BaSrCo4O8 (space group I4mm) by ML-r2SCAN + SOC → electronic band gap at the r2SCAN+SOC level 0.62 eV
Zr8Ag2TePb3 (space group Amm2) by ML-r²SCAN → density of states at the Fermi level 0.72 per eV per atom